Rough figures, taken from calculations and perturbed at random.

The approximate DFT-r2SCAN value of the ε(1+/0) − Ev for a vacancy on the Be sublattice next to a vacancy on the O sublattice in wurtzite beryllia (P63mc) is 0.4 eV.
Applied to the Ga2Te5 (100)/CaMg2Sb2 (0001) heterointerface, approximate r2SCAN+rVV10 with HSE06 band edges gives the VBO (Ga2Te5 relative to CaMg2Sb2) as -0.93 eV.
The predicted maximum E_saddle among steps that move the dopant for diffusion of Hf-site Ti via Hf vacancies in hafnium dioxide (P21/c, monoclinic, charge state -4), using approximate DFT-HSE06, is about 2.8 eV.
Going by approximate DFT-r2SCAN, the barrier to long-range migration in three dimensions for interstitial Ge (Ge_i) diffusion in zinc(II) sulfide (F-43m, zinc-blende, charge state 0) should be 0.81 eV.
The table lists the approximate DFT-HSE06 Ec − ε(1-/3-) for a S-on-O substitution next to the N interstitial in monoclinic hafnium dioxide (remark: S_O–N_i(-1) can rearrange into a lower defect; S_O–N_i(-3) may not be converged; S_O–N_i can rearrange into a lower defect; a level of S_O–N_i may be missing) as about 2.45 eV.
